Compound & Method & Interfacial energy per unit area (γ_int) [J/m2] \\
\hline
Hf2Ga3/ZnO (000-1) Schottky contact & ML-DFT (r2SCAN) & -2.69 \\
TiAl2/CdSe (0001) Schottky contact & ML-DFT (r2SCAN) & 0.46 \\
ZrNi2Ga/GaN (10-10) Schottky contact & ML-DFT (r2SCAN) & 0.64 \\
ZrB12/SiGe (001) Schottky contact & ML-DFT (r2SCAN) & 1.44 \\